Estimates from a network trained on simulations.

When LaPdPtHf2 [P4/nmm] is calculated with ML-r²SCAN, the σ_abs/V for a small spherical nanoparticle in water at λ = 700–1350 nm is 6.3 μm²/μm³.

We ran ML-r²SCAN on orthorhombic Nb3Rh3Pd2 [Pmmm] and found that its σ_abs/V for a small spherical nanoparticle in water at λ = 700–1350 nm is 2.9 μm²/μm³.

We ran ML-r²SCAN on tetragonal Ti5WMn4 [P4/mmm] and found that its σ_abs/V for a small spherical nanoparticle in water at λ = 700–1350 nm is 5.8 μm²/μm³.

When trigonal Ti6Sb4TeP2 [P-3m1] is calculated with ML-r²SCAN, the σ_abs/V for a small spherical nanoparticle in water at λ = 700–1350 nm is 5.6 μm²/μm³.

When tetragonal Au3Zn [P4/mmm] is calculated with ML-r²SCAN, the σ_abs/V for a small spherical nanoparticle in water at λ = 700–1350 nm is 1.2 μm²/μm³.

When rhombohedral Pt13Te15 [R3m] is calculated with ML-r²SCAN, the σ_abs/V for a small spherical nanoparticle in water at λ = 700–1350 nm is 5.1 μm²/μm³.

When LaTc2Ir2 [I4/mmm] is calculated with ML-r²SCAN, the σ_abs/V for a small spherical nanoparticle in water at λ = 700–1350 nm is 4.0 μm²/μm³.

When Hg3FeP4 [Immm] is calculated with ML-r²SCAN, the σ_abs/V for a small spherical nanoparticle in water at λ = 700–1350 nm is 4.2 μm²/μm³.

We ran ML-r²SCAN on orthorhombic ScNbZnRh2 [Cmmm] and found that its σ_abs/V for a small spherical nanoparticle in water at λ = 700–1350 nm is 4.9 μm²/μm³.

We ran ML-r²SCAN on tetragonal La4GaNi2Ge4Ru [I4/mmm] and found that its σ_abs/V for a small spherical nanoparticle in water at λ = 700–1350 nm is 5.8 μm²/μm³.

We ran ML-r²SCAN on tetragonal Hg3Rh2Pd [P4/mmm] and found that its σ_abs/V for a small spherical nanoparticle in water at λ = 700–1350 nm is 5.6 μm²/μm³.

We ran ML-r²SCAN on tetragonal HfIn2Sn [P4/mmm] and found that its σ_abs/V for a small spherical nanoparticle in water at λ = 700–1350 nm is 3.9 μm²/μm³.